{"formula": "cubic MgAg₂", "sg": "Fd3̄m", "xc": "ML-r2SCAN", "reflectance at 550 nm [%]": 82.5}
{"formula": "PrPd2ZnN", "sg": "I-4m2", "xc": "ML-r2SCAN", "reflectance at 550 nm [%]": 42.4}